Approximate values: calculated results with some random noise added.

Using approximate r2SCAN, we find that the E_seg at the most stable site for the Hf impurity in Ta at T = 800 K is about -0.78 eV.
The approximate r²SCAN+rVV10 with HSE06 band edges result for the valence band lineup (SiO2 measured from Sr3V2O8) of R-3m Sr3V2O8(0001) with a P3221 SiO2(10-10) overlayer is about -1.07 eV.
For Hf on Y's site next to Hf on Y's site in cubic Y2O3 (Ia-3), we find the approximate HSE06 association energy for neutral pair from neutral constituents (positive = bound) to be 0.33 eV.
For the Cu–vacancy pair moving on the Zn sublattice in ZnO (q = -2, unpaired electrons: 1), we find the approximate r2SCAN migration energy in the (0 0 1) plane to be about 1.1 eV.
Approximate r2SCAN three-dimensional migration energy for migration of the Pt interstitial in rhombohedral LaAlO3 (q = 0): about 1.4 eV.
Entry for Al migration by the vacancy mechanism in Rh (Fm-3m, fcc, on Rh's site, paired with a vacancy of Rh): approximate r2SCAN diffusion activation energy Q = 2.9 eV.
Approximate r²SCAN+rVV10 with HSE06 band edges predicts the valence band lineup (Mo0.25W0.75Se2 measured from MoTeS) for MoTeS on Mo0.25W0.75Se2 (remark: this method failed a lab check: barrier for holes) to be about 0.33 eV.
The approximate HSE06 data give the [0 0 1] migration barrier for migration of the Na interstitial in rutile SnO2 (q = +1) as about 0.23 eV.
The approximate r2SCAN prediction for the association energy for In_Zn (q = +1) + In_Zn (q = +1) → (In_Zn-In_Zn) (q = +2) (positive = bound) of In on Zn's site next to In on Zn's site in wurtzite ZnO (P63mc) is -0.45 eV.
Based on approximate HSE06, the highest TS energy among impurity hops for the C–vacancy pair moving on the N sublattice in hexagonal BN (q = 0) is estimated at 5.3 eV.
